Machine-learning estimates, not calculations

Crystal, Space group, System, Theory, "Complex binding energy, Co_i(0) + H_i(-1) → Co_i–H_i(-1) [eV]"
wurtzite AlN, P63mc, Co_i-H_i pair, surrogate HSE06, 0.46